Neural-network predictions for real and hypothetical materials (not simulated directly).

ML-DFT-r2SCAN predicts that Tc4CuO8 (I4/m) has a ρ_calc of 6.54 g cm⁻³. ML-DFT-r2SCAN gives Y2Al4Ni2BPt4 (Amm2) a ρ_calc of 9.7 g cm⁻³. ML-DFT-r2SCAN gives NbSm4N5 (C2/m) a ρ_calc of 8.52 g cm⁻³. ML-r2SCAN+rVV10 predicts that Sr2Ta6MnPdW4 (P63/mmc) has a ρ_calc of 13.0 g cm⁻³.